Estimates, from a fitted model

Columns: ML-estimated thermal conductivity k [W/(m K)]; ML-estimated bulk modulus B [GPa]; ML-estimated formation enthalpy [eV/atom]; ML-estimated atomic volume [Å³]
Sc0.95Co0.05BO3 (R-3c, rhombohedral), 15.7 169 -3.27 10.0
Pt0.6W0.4C, 22.8 280 0.07 11.3
LiNi9V6BrO27, 3.78 122 -1.84 11.2
Sr0.95Pb0.05O, 3.70 91 -2.95 17.2
Sb2S9Se2, 1.15 13.0 -0.10 26
InSeF, 2.75 45.3 -1.56 21
Fe2O2.9Cu0.1 (Pna21, orthorhombic), 7.3 186 -1.65 10.4
Mn1.0961Co0.0339Sb, 7.6 37.8 -0.22 21